Calculated results with some random noise added

Within approximate HSE06, Ca on Al's site next to interstitial Cu in α-Al2O3 in R-3c (remark: the host may rearrange around Ca_Al–Cu_i(-2)) is found to have a trap level Et − Ev (0/−2) of 7 eV.
Within approximate HSE06, the Ga_Hf–Ga_Hf complex in monoclinic HZO (HfZrO4) in Pc (ordered mixed crystal) (remark: the host may rearrange around Ga_Hf–Ga_Hf(0)) is found to have a trap level Et − Ev (0/−2) of 1.6 eV.
The V_Si–H_i complex in diamond cubic silicon was studied in approximate HSE06, where its trap level Et − Ev (0/−1) equals 0.46 eV.
Within approximate HSE06, the P_Si–V_Si complex in zinc-blende SiGe (ordered mixed crystal) (remark: P_Si–v_Si(-2) can rearrange into a lower defect; P_Si–v_Si(-3) can rearrange into a lower defect; P_Si–v_Si can rearrange into a lower defect) is found to have a trap level Et − Ev (−2/−3) of 1.27 eV.
A B_C center in 4H-silicon carbide was studied in approximate HSE06, where its trap level Et − Ev (+1/0) equals 0.29 eV.
The Si_Hf–Ta_Hf complex in monoclinic hafnium oxide in P21/c was studied in approximate HSE06 (remark: some electrons of Si_Hf–Ta_Hf(-2) may be the host's own; some electrons of Si_Hf–Ta_Hf(-3) may be the host's own), where its trap level Et − Ev (−2/−3) equals 5.33 eV.
Sn on In's site next to a vacancy of In in CuAu-I ordered InGaAs2 in P-4m2 (an ordered alloy) was studied in approximate HSE06 (remark: Sn_In–v_In can rearrange into a lower defect), where its trap level Et − Ev (0/−1) equals -0.15 eV.
Within approximate HSE06, the Hf_Al–Zn_Al complex in wurtzite aluminum nitride is found to have a trap level Et − Ev (+1/0) of 0.6 eV.